About these data: all values are estimated by a machine-learned model of the named method and are neither calculated nor measured. Some random noise has been added.

Q: What is the surrogate r²SCAN segregation energy (final minus initial energy as the dopant leaves the semiconductor interior for the best interface site) for N on a host lattice site at the YIn3/Si (001) interface (remark: an idealized interface)? A: -2.6 eV.
Surrogate HSE pairing energy (neutral pair from neutral constituents, isolated defects minus complex) for a H interstitial adjacent to Cu incorporated on the Ge sublattice in zinc-blende Si<sub>0.5</sub>Ge<sub>0.5</sub> (ordered alloy phase): about 1.68 eV.
Checked the surrogate HSE E$_{b}$ (positive = bound) for neutral defects for the In-W pair (In$_{\mathrm{Si}}$–W$_{\mathrm{i}}$) in zinc-blende SiGe (an ordered alloy) and got 1.5 eV.
Question: For the Pd (111)/ZnO (10-10) interface with an amount of Cl equivalent to 2/3 ML (remark: this method failed a lab check: a work of adhesion's change between two substrates), what is the work of adhesion (energy per area to part the interface into relaxed surfaces, leaving the impurity where the energy is lower) in surrogate r²SCAN+rVV10? Answer: 0.4 J/m2.
The surrogate r²SCAN+rVV10 data give the relaxed separation energy per unit area for the Ir (111)/ZnGa2O4 (001) boundary decorated with 5.8 atoms of C per square nanometre (remark: this method failed a lab check: a work of adhesion's change between two substrates) as about 1.0 J/m2.
Next is Pt on Ge's site next to interstitial Li in diamond-cubic Ge (Fd-3m), where surrogate HSE puts the E_bind (neutral pair from neutral constituents, > 0 is attractive) at about 1.56 eV.
The short answer is that the surrogate HSE stepwise interstitial binding energy for a complex of one vacancy and one As on adjoining lattice sites in Si-I after capturing an extra Ta atom between lattice sites (remark: all defects neutral) is 3.0 eV.
Next is the nearest-neighbour configuration of one W atom adsorbed on the sheet and one Mo atom adsorbed on the sheet in ML WS2, where surrogate HSE puts the defect-pair binding energy (all species neutral, positive for attraction) at 2.02 eV.
In surrogate r²SCAN, the best-site segregation energy (interface minus semiconductor interior) associated with one vanadium atom in an interstitial position at the boundary between Si (110) and a film of Mg (hcp) (remark: an idealized interface) is -0.91 eV.
Our surrogate HSE estimate of the binding energy (positive if they attract) (between neutral defects) for interstitial Mo next to H replacing O in rutile SnO2 (P42/mnm, tetragonal) is 2.6 eV.
With surrogate HSE, the association energy (isolated defects minus complex) for neutral defects for a phosphorus dopant on a strontium site neighboring a lithium dopant on a titanium site in antiferrodistortive SrTiO3 is 4.5 eV.
Method: surrogate HSE; property: binding energy (positive if they attract) (between neutral defects); structure: the (Au<sub>Si</sub> + Fe<sub>i</sub>) complex in zinc-blende Si<sub>0.5</sub>Ge<sub>0.5</sub> (an ordered alloy); value: about 1.1 eV.
Note on a carbon interstitial defect next to a hafnium interstitial defect (C_i–Hf_i) in cubic ZnSe: binding energy (positive if they attract) (between neutral defects) with surrogate HSE is 3.6 eV.
Surrogate HSE | copper-site strontium next to copper-site antimony in cuprous oxide (Pn-3m, no. 224) | association energy (energy cost of separating the pair) for neutral defects | 1.5 eV
Our surrogate r²SCAN estimate of the interface segregation energy (lowest-energy interface site minus semiconductor bulk site) for Te substituting for Si at the interface of Si (111) with an overlayer of HfH2 (relaxed from COD 2310961) (remark: an idealized interface) is -2.0 eV.
For a substitutional Zn atom at the plane of contact between V2H (relaxed from COD 2300580) and Si (001) (remark: an idealized interface), the surrogate r²SCAN segregation energy per atom (most stable interface position minus a position inside the semiconductor) is -1.78 eV.
Q: What is the surrogate HSE pair binding energy (neutral defects, > 0 is attractive) for Ag_{i}-Te_{O} in o-hafnium oxide (Pca2_1)? A: 0.3 eV.
